Properties predicted by machine learning:

We ran ML-r2SCAN+rVV10 on amorphous SiBON (25.7 at.% Si, 10 at.% B, 60.5 at.% O and 3.9 at.% N) (remark: a learned potential made the glass) and found that its formation energy is -2.7 eV/atom.

We ran ML-r2SCAN+rVV10 on the hafnium germanide Hf₂Ge in P6₃/mmc and found that its estimated band gap is 0.0 eV.

When the cesium tin fluoride CsSn₂F₅ in I4/mcm is calculated with ML-DFT-HSE06, the electronic permittivity is 2.8.

When the tantalum aluminum nitride Ta₃AlN in Pm3̄m is calculated with ML-DFT-r2SCAN, the formation energy is -0.5 eV per atom.

When amorphous tin germanium indium oxide (Sn₀.₆₃Ge₀.₂₉In₀.₀₈O₁.₉₆) is calculated with ML-r2SCAN+rVV10 (remark: a learned potential made the glass), the density is 6.0 g/cm³.

When the interface of Hg₀.₄₃₇₅Cd₀.₅₆₂₅S with InP, (001) orientation, at the in-plane lattice constant of InP is calculated with ML-HSE06 + spin-orbit coupling (remark: this method failed a lab check), the hole barrier from the first layer into the second is -0.5 eV.

We ran ML-r2SCAN+rVV10 on the YGa₂(0001) (P6/mmm)/CaMg₂As₂(0001) (P3̄m1) interface (remark: this method failed a lab check) and found that its work of separation is 1.5 J/m².

We ran ML-DFT-r2SCAN on H2 Na3 O6 Sn1 in P2₁2₁2₁ and found that its hole mass is 25 m_e.

When amorphous S26Sb15Se59 is calculated with an ML model of a learned potential, the density is 4.1 g/cm³.

When the indium aluminum nitride In₂AlN₃ in Imm2 is calculated with ML-r2SCANh, the static dielectric constant is 10.

We ran ML-r2SCAN+rVV10 on the copper gallium sulfide CuGaS₂ in I4̄2d (temperature: 300) and found that its mean lattice thermal conductivity with one isotope of each element at 300 K by the Boltzmann equation in r2SCAN is 12 W/(m K).

When Pnma Ca2GeO4(010) on Pm-3m BaSnO3(100) is calculated with ML-r2SCAN+rVV10 with HSE06 band edges, the valence offset (film less substrate) is -0.3 eV.

We ran ML-HSE06 + spin-orbit coupling on the interface of Al₀.₁₈₇₅Ga₀.₈₁₂₅N with ZnO, (101̄0) orientation, at the in-plane lattice constant of GaN (remark: this method failed a lab check) and found that its hole barrier from the first layer into the second is -0.2 eV.

When amorphous Ge5S42Se53 is calculated with ML-r2SCAN with HSE06's shift (remark: a learned potential made the glass; this method failed a lab check), the estimated Tauc gap is 1.8 eV.

When intermetallic Zn₃In₃Pd₁₄Ru in R3̄m is calculated with ML-DFT-r2SCAN, the formation energy is -0.4 eV per atom.

When a neutral nitrogen monovacancy in Bi2 N5 P2 Sr16 in P6₃ (N-rich chemical potentials) is calculated with ML-r2SCAN+rVV10, the formation energy is 2.3 eV.

We ran ML-DFT-r2SCAN on the (001) facet of sodium magnesium vanadium oxide Na₂MgV₂O₇ in P4̄2₁m (from the bulk band edges) and found that its ionization potential is 5.7 eV.

We ran ML-DFT-r2SCAN on H in Ir at 750 K and found that its free energy of segregation to grain boundaries is -0.5 eV.

When crystalline Nb3MoN4 on amorphous ZrO2 is calculated with ML-DFT-r2SCAN (remark: a learned potential made the glass), the unrelaxed work of separation is 2.3 J/m².

We ran ML-DFT-HSE06 on a tungsten-on-tantalum substitution in thallium tantalum sulfide TlTaS₃ in Pnma (remark: further charges may be stable) and found that its transition level above valence band (+1/0) is 0.7 eV.

We ran ML-DFT-HSE06 on an arsenic monovacancy in potassium tin arsenide K₂SnAs₂ in Ibam (remark: further charges may be stable) and found that its transition level above valence band (0/-1) is 1.0 eV.

When Sr-terminated SrSnO₃(010) with a Ta(110) overlayer is calculated with ML-r2SCAN+rVV10 with HSE06 band edges, the electron barrier is -0.3 eV.

When a (212)-oriented N1 O5 Sc8 surface in P4/mmm is calculated with ML-DFT-r2SCAN, the work function is 2.8 eV.

When NbAs(101) (I4₁md)/MoTe₂(0001) (P6₃/mmc) is calculated with ML-r2SCAN+rVV10 with HSE06 band edges (remark: this method failed a lab check), the electron barrier is 0.4 eV.

When B16 Cr40 Pd1 Pt7 in P4/mmm is calculated with ML-DFT-PBEsol, the resistivity at 300 K is 103 μΩ cm.

When the lithium indium oxide LiInO₂ in R3̄m is calculated with ML-DFT-r2SCAN, the mean lattice thermal conductivity with one isotope of each element at 300 K by the Boltzmann equation in r2SCAN is 4 W/(m K).

We ran ML-HSE06 + spin-orbit coupling on the interface of In₀.₃₁₂₅Ga₀.₆₈₇₅As with Cd₀.₆₈₇₅Mg₀.₃₁₂₅S, (001) orientation, at the in-plane lattice constant of Al₀.₉₃₇₅Ga₀.₀₆₂₅As (remark: this method failed a lab check) and found that its hole barrier from the first layer into the second is 1.8 eV.

When the (100) facet of beryllium zinc phosphide BeZnP₄ in P4₃ is calculated with ML-DFT-r2SCAN, the ionization potential is 5.1 eV.

We ran an ML model of the study of adsorption in HSE06+D4 (starting from r2SCAN's structures) on a (001)-oriented Cr28 Cu14 Ho5 Ir7 Pt10 surface in Pmmn and found that its adsorption energy of O by HSE06+D4 is -0.7 eV.

When Cr2 H22 Mo2 O8 Se20 in P1̄ is calculated with ML-r2SCAN+rVV10, the formation energy is -0.6 eV per atom.

We ran ML-r2SCAN+rVV10 on the (101̄2) facet of copper chromium iridium oxide CuCrIrO₆ in P3̄1c and found that its surface energy is 1.1 J/m².

When amorphous Co79B15Zr6 is calculated with ML-DFT-r2SCAN (remark: a learned potential made the glass; the modulus is about 15% above a fully relaxed glass's), the Young's modulus is 163 GPa.